# Estimates from a network trained on simulations for real and hypothetical materials (not calculations)

[ML-r²SCAN] ScSi3Co2 (space group Pmc21): interband part of Im ε(ω) at a photon energy of 1.25 eV = 18.5
[ML-r²SCAN] cubic YAuZnGa (space group F-43m): interband part of Im ε(ω) at a photon energy of 1.25 eV = 39.3
[ML-r²SCAN] orthorhombic YCu3Cd2 (space group Cmmm): interband part of Im ε(ω) at a photon energy of 1.25 eV = 21.3
[ML-r²SCAN] tetragonal PtURu2 (space group P4/mmm): interband part of Im ε(ω) at a photon energy of 1.25 eV = 47.1
[ML-r²SCAN] hexagonal ScAgIn (space group P-62m): interband part of Im ε(ω) at a photon energy of 1.25 eV = 35.2
[ML-r²SCAN] orthorhombic Zn2Ga3Al2 (space group Immm): interband part of Im ε(ω) at a photon energy of 1.25 eV = 61
[ML-r²SCAN] rhombohedral Ta8V3Pt3W4 (space group R3): interband part of Im ε(ω) at a photon energy of 1.25 eV = 47.3
[ML-r²SCAN] orthorhombic SrCu3 (space group Pmmn): interband part of Im ε(ω) at a photon energy of 1.25 eV = 19.3
[ML-r²SCAN] S2ZrRh (space group P4/mmm): interband part of Im ε(ω) at a photon energy of 1.25 eV = 10.4
[ML-r²SCAN] orthorhombic LaRu2GeC (space group Cmcm): interband part of Im ε(ω) at a photon energy of 1.25 eV = 24.1
[ML-r²SCAN] monoclinic BaAg11Si (space group C2/m): interband part of Im ε(ω) at a photon energy of 1.25 eV = 33.4
[ML-r²SCAN] monoclinic Sc5HfZn6 (space group Pm): interband part of Im ε(ω) at a photon energy of 1.25 eV = 19.2